Machine-learning estimates, not calculations

Q: What does ML-r2SCAN+rVV10 give for YPtSb(110)/hexagonal MoTe<sub>2</sub>(0001)?
A: The work of separation (WoS) is 0.62 J/m².

Q: What does ML-r2SCAN+rVV10 give for I4/m Ti5Se4(110) on Pnma Ni2Si(101)?
A: The work of separation (WoS) is 1.88 J/m².

Q: What does ML-r2SCAN+rVV10 give for Pd(110)/PdTe<sub>2</sub>(0001)?
A: The work of separation (WoS) is 2.47 J/m².

Q: What does ML-r2SCAN+rVV10 give for CrSb(10-10)/NdScO<sub>3</sub>(100) (remark: this method failed a lab check: work of separation)?
A: The work of separation (WoS) is 1.36 J/m².

Q: What does ML-r2SCAN+rVV10 give for ScPd<sub>3</sub>(100)/AlInP<sub>2</sub>(100) [zincblende (110)] (remark: this method failed a lab check: work of separation)?
A: The work of separation (WoS) is 2.44 J/m².

Q: What does ML-r2SCAN+rVV10 give for Fd-3m YPt2(110) on Pm-3m PdCu3(110)?
A: The work of separation (WoS) is 3.91 J/m².

Q: What does ML-r2SCAN+rVV10 give for P-62m Pd2Si(10-10) on P4/mmm CoPt(101)?
A: The work of separation (WoS) is 3.48 J/m².

Task: estimate the ML-r2SCAN+rVV10 result for NbB<sub>2</sub>(10-11)/VH<sub>2</sub>(111).
Answer: work of separation (WoS) 2.54 J/m²

Q: What does ML-r2SCAN+rVV10 give for Co<sub>2</sub>AlSi<sub>2</sub>(0001)/Cu<sub>2</sub>S(102) (remark: this method failed a lab check: work of separation)?
A: The work of separation (WoS) is 1.81 J/m².

Task: estimate the ML-r2SCAN+rVV10 result for CsGeI<sub>3</sub>(11-20)/As<sub>2</sub>S<sub>3</sub>(010).
Answer: work of separation (WoS) 0.19 J/m²

Q: What does ML-r2SCAN+rVV10 give for MnPt(001)/Sr<sub>3</sub>P<sub>4</sub>(110) (remark: this method failed a lab check: work of separation)?
A: The work of separation (WoS) is 2.17 J/m².

Task: estimate the ML-r2SCAN+rVV10 result for V<sub>2</sub>B<sub>3</sub>(010)/Ta<sub>2</sub>C(0001).
Answer: work of separation (WoS) 5.12 J/m²